Within ML-HSE06 hybrid DFT, ZrRuSe [F-43m] is found to have an estimated band gap of 1.02 eV.